Calculated results with some random noise added

At the approximate HSE06 level, La on Zr's site next to a vacancy of O in HfZrO4 (Pc) (an ordered alloy) shows a thermodynamic -1/-3 level above the valence band of 5.87 eV. According to approximate HSE06, the As_Si-H_i complex in SiGe, ordered as zinc blende (the real alloy is random) (remark: As_Si–H_i(0) can rearrange into a lower defect; As_Si–H_i can rearrange into a lower defect) has a transition level above valence band (+2/0) of 0.28 eV. According to approximate HSE06, Ca on the Hf sublattice paired with the Si_Hf substitutional defect at nearest-neighbour distance in monoclinic HfO2 (P21/c) (remark: some electrons of Ca_Hf–Si_Hf(-3) may be the host's own; some electrons of Ca_Hf–Si_Hf(-4) may be the host's own; Ca_Hf–Si_Hf(-4) may not be converged) has a location of ε(-3/-4) above the valence band edge of 4.9 eV. At the approximate HSE06 level, Ti substituting for Si and the P_Si substitutional defect side by side in beta-Si3N4 (P63/m) shows a thermodynamic charge transition level (+1/0) from the valence band of 3.06 eV. At the approximate HSE06 level, a nearest-neighbor pair of a Na_Mg substitution and a Na_Mg substitution in B1 MgO shows a -1/-2 level relative to the VBM of 0.78 eV. According to approximate HSE06, the Zn_Al substitutional defect with the Ge_Al substitutional defect as its nearest neighbour in w-AlN has a 0/-2 level, VBM-referenced of 4.9 eV. According to approximate HSE06, the first-neighbour pair formed by the N_O substitutional defect and one Si atom in place of a host Al atom in rhombohedral LaAlO3 (R-3c) has a thermodynamic charge transition level (+4/+1) from the valence band of 1.11 eV. At the approximate HSE06 level, Al on the Si sublattice adjacent to the N-on-O substitution in ZrSiO4 (I41/amd) shows a transition level above valence band (-1/-2) of 3.2 eV. At the approximate HSE06 level, the V_Ca defect as a nearest neighbour of an extra H atom between lattice sites in alpha-CaF2 (remark: v_Ca–H_i(-3) may not be converged) shows a transition level above valence band (-1/-3) of 7.26 eV. At the approximate HSE06 level, a C_O substitution paired with a hydrogen atom at an interstitial site in bixbyite In2O3 (Ia-3) (remark: the host may rearrange around C_O–H_i(+3)) shows a +3/+1 thermodynamic level (from VBM) of 2.05 eV. At the approximate HSE06 level, the 1NN complex of C at a site normally held by Al with Cl on the O sublattice in α-Al2O3 (remark: a lower state of C_Al–Cl_O(+3) may be missing; C_Al–Cl_O can rearrange into a lower defect) shows a transition level above valence band (+3/+2) of 0.78 eV. At the approximate HSE06 level, C at an O site next to C in place of one O atom in monoclinic ZrO2 (remark: a level of C_O–C_O may be missing) shows a transition level for 0/-2 relative to the VBM of 4.29 eV. At the approximate HSE06 level, a single Pt atom replacing Si immediately neighbouring the Ga-on-Si substitution in silicon shows a location of ε(+1/0) above the valence band edge of 0.12 eV. At the approximate HSE06 level, Zr substituting for Si next to the Na_i defect in α-quartz SiO2 (remark: the host may rearrange around Zr_Si–Na_i(-1)) shows a +1/-1 charge-state transition energy above the VBM of 6.12 eV. At the approximate HSE06 level, F occupying one O site paired with the Zn monovacancy at nearest-neighbour distance in zincite (ZnO) shows a transition level above valence band (0/-1) of 0.72 eV. According to approximate HSE06, N at an O site in InGaZnO4 (P2/m) (an ordered alloy) has a ε(0/-1) − E_V of 2.01 eV. According to approximate HSE06, a complex of a boron atom occupying a silicon site and the carbon vacancy in 3C-SiC (remark: at or just beyond a band edge in HSE06) has a +1/0 charge-state transition energy above the VBM of 2.49 eV. According to approximate HSE06, an extra H atom between lattice sites and B substituting for Be on neighbouring sites in wurtzite BeO (P63mc) has a 0/-2 level, VBM-referenced of 7.6 eV. At the approximate HSE06 level, substitutional F on the O sublattice next to the Y vacancy in cubic Y2O3 (remark: the host may rearrange around F_O–v_Y(+1)) shows a ε(+1/-2) referenced to the valence band edge of 1.73 eV. According to approximate HSE06, C on As's site next to a vacancy of As in zinc-blende AlAs has an energy of the +2/0 transition above the valence band top of 0.22 eV. According to approximate HSE06, Zn at a site normally held by Ga with As on the Ga sublattice as its nearest neighbour in zinc-blende GaAs (F-43m) has a transition level above valence band (+1/0) of 0.92 eV. According to approximate HSE06, the V_Cd defect in the first coordination shell of the Ag-on-Cd substitution in cubic CdTe (remark: Ag_Cd–v_Cd can rearrange into a lower defect) has a transition level above valence band (-1/-2) of 1.01 eV. At the approximate HSE06 level, a complex of a C_O substitution and a vacant O site in beta-Ga2O3 (C2/m) (remark: the host may rearrange around C_O–v_O(+4)) shows a transition level above valence band (+4/+2) of 1.88 eV. According to approximate HSE06, a Mn atom occupying a Ga site next to interstitial Be in wurtzite GaN has a (+3/+2) level measured from the valence band maximum of -0.07 eV. According to approximate HSE06, La on Hf's site next to Si on Hf's site in hafnon, HfSiO4 has a -1/-2 charge-state transition energy above the VBM of 5.3 eV. According to approximate HSE06, one N atom in place of a host O atom paired with a single Y atom replacing Ge at nearest-neighbour distance in alpha-quartz GeO2 (P3121) (remark: N_O–Y_Ge can rearrange into a lower defect) has a ε(-1/-2) above the valence band maximum of 3.85 eV. At the approximate HSE06 level, the nearest-neighbour configuration of interstitial H and substitutional Si on the B site in hexagonal BN shows a +2/0 thermodynamic level (from VBM) of 0.91 eV. According to approximate HSE06, interstitial C in cubic diamond (C) has a transition level above valence band (0/-1) of 4.47 eV. At the approximate HSE06 level, Zr on Sc's site next to Zr on Sc's site in C-type Sc2O3 shows a location of ε(-1/-2) above the valence band edge of 5.63 eV. According to approximate HSE06, a Ga atom occupying a Ge site next to an In atom occupying a Ge site in germanium has a ε(0/-1) above the valence band maximum of -0.5 eV.